Estimates for ideal, clean interfaces

Compound, Functional, Remark, Ideal work of separation [J m⁻²]
Nb (110)/TiSi-terminated Mn5Si3-structured Ti5Si3 (10−11), surrogate r²SCAN+rVV10, "this method has passed no lab check, and failed one on pairs that react", 3.67